Rough figures, taken from calculations and perturbed at random

Formula, Space group, System, Theory, Remark, Result
monoclinic zirconium(IV) oxide, -, Sc substituting for Zr neighboring Si substituting for Zr, approximate hybrid DFT (HSE06), some electrons of Sc_Zr–Si_Zr(-3) may be the host's own; some electrons of Si_Zr(-2) may be the host's own, "pairing energy (n-type limit, EF = Ec, energy cost of separating the pair) -0.14 eV"
α-aluminum(III) oxide, -, Ga substituting for Al neighboring Mg substituting for Al, approximate hybrid DFT (HSE06), -, "pairing energy (neutral defects, energy cost of separating the pair) 0.15 eV"
c-elemental silicon, -, B on a lattice site neighboring Ge on a lattice site, approximate hybrid DFT (HSE06), -, "pairing energy (neutral defects, energy cost of separating the pair) 0.01 eV"
low quartz (silicon(IV) oxide), -, B substituting for Si neighboring C substituting for Si, approximate hybrid DFT (HSE06), -, "pairing energy (B_Si′ + C_Si^× -> (B_Si-C_Si)′, energy cost of separating the pair) -0.17 eV"
4H-carborundum, -, Be substituting for Si neighboring Cl substituting for C, approximate hybrid DFT (HSE06), -, "pairing energy (Be_Si′′ + Cl_C^• -> (Be_Si-Cl_C)′, energy cost of separating the pair) 2.64 eV"
monoclinic gallium sesquioxide, -, C substituting for O neighboring an O vacancy defect, approximate hybrid DFT (HSE06), the host may rearrange around C_O–v_O(+4); the host may rearrange around C_O(+2), "pairing energy (C_O^•• + Vac_O^•• -> (C_O-Vac_O)^••••, energy cost of separating the pair) -1.29 eV"
zinc blende gallium monoarsenide, F-43m, Si substituting for As neighboring an As vacancy defect, approximate hybrid DFT (HSE06), v_As can rearrange into a lower defect, "pairing energy (EF = Ev + Eg/2, energy cost of separating the pair) 0.32 eV"
hafnium(IV) oxide (HfO2), Pca21, Mg substituting for Hf neighboring Sc substituting for Hf, approximate hybrid DFT (HSE06), the host may rearrange around Mg_Hf(0), "pairing energy (Mg_Hf^× + Sc_Hf′ -> (Mg_Hf-Sc_Hf)′, energy cost of separating the pair) 0.4 eV"
zinc blende gallium monophosphide, F-43m, Zn substituting for Ga neighboring H in an interstitial position, approximate hybrid DFT (HSE06), -, "pairing energy (neutral defects, energy cost of separating the pair) 2.57 eV"
wurtzite ZnO, P63mc, Mg on Zn's site next to a vacancy of O, approximate hybrid DFT (HSE06), -, "pairing energy (EF = Ev + Eg/2, energy cost of separating the pair) -0.15 eV"
indium gallium zinc oxide (InGaZnO4), P2/m, "Si substituting for Ga neighboring Sn substituting for In, atomically ordered alloy", approximate hybrid DFT (HSE06), -, "pairing energy (p-type limit, EF = Ev, energy cost of separating the pair) -0.38 eV"
2H-moly disulfide, -, Cl substituting for S neighboring Cl substituting for S, approximate hybrid DFT (HSE06), Cl_S–Cl_S(+2) has its parts in two layers, "pairing energy (p-type limit, EF = Ev, energy cost of separating the pair) -0.44 eV"
cubic diindium trioxide, -, Al substituting for In neighboring Zn substituting for In, approximate hybrid DFT (HSE06), -, "pairing energy (Al_In^× + Zn_In^× -> (Al_In-Zn_In)^×, energy cost of separating the pair) 0.41 eV"
beta-trisilicon tetranitride, -, Mg substituting for Si neighboring H in an interstitial position, approximate hybrid DFT (HSE06), -, "pairing energy (Mg_Si′′ + H_i′ -> (Mg_Si-H_i)′′′, energy cost of separating the pair) -0.97 eV"
argutite (germanium(IV) oxide), -, Sb substituting for Ge neighboring H in an interstitial position, approximate hybrid DFT (HSE06), -, "pairing energy (n-type limit, EF = Ec, energy cost of separating the pair) -0.66 eV"
MgO, Fm-3m, Al on Mg's site next to N on O's site, approximate hybrid DFT (HSE06), -, "pairing energy (n-type limit, EF = Ec, energy cost of separating the pair) 0.55 eV"
zircon-type hafnium(IV) silicate, -, Y substituting for Hf neighboring H in an interstitial position, approximate hybrid DFT (HSE06), -, "pairing energy (neutral defects, energy cost of separating the pair) 6.12 eV"
rhombohedral LaAlO3, R-3c, Mg on Al's site next to a vacancy of Al, approximate hybrid DFT (HSE06), the host may rearrange around Mg_Al–v_Al(0), "pairing energy (neutral defects, energy cost of separating the pair) 1.38 eV"
hafnium zirconate (HfZrO4), Pc, "Ta substituting for Hf neighboring Y substituting for Hf, atomically ordered alloy", approximate hybrid DFT (HSE06), -, "pairing energy (Ta_Hf^× + Y_Hf′ -> (Ta_Hf-Y_Hf)′, energy cost of separating the pair) -0.08 eV"
wurtzite aluminium nitride, P63mc, Li substituting for Al neighboring Zn substituting for Al, approximate hybrid DFT (HSE06), -, "pairing energy (neutral defects, energy cost of separating the pair) 0.59 eV"
wurtzite gallium mononitride, -, Ca substituting for Ga neighboring a Ga self-interstitial, approximate hybrid DFT (HSE06), -, "pairing energy (Ca_Ga′ + Ga_i^••• -> (Ca_Ga-Ga_i)^••, energy cost of separating the pair) 3.05 eV"
rutile tin(IV) oxide, P42/mnm, Sb substituting for Sn neighboring Sb substituting for Sn, approximate hybrid DFT (HSE06), -, "pairing energy (Sb_Sn^• + Sb_Sn^• -> (Sb_Sn-Sb_Sn)^••, energy cost of separating the pair) -0.43 eV"